Neural-network predictions.

[ML-r2SCAN+rVV10] a-Si–C–H (13 at.% Si, 50 at.% C and 37 at.% H, 1.324 g/cm3) (remark: a learned potential made the glass): ΔE_f = 0.15 eV atom⁻¹
[ML-r2SCAN] Ca₄In₁₂Pd (Im3̄m, #229): estimated VBM–CBM gap = 0.00 eV